Machine-learning estimates, not calculations

ML-r2SCAN+rVV10 predicts that F-43m TiNiSn(110) on P63/mmc SrCuAs(10-12) has a work of separation of 2.21 J/m^2.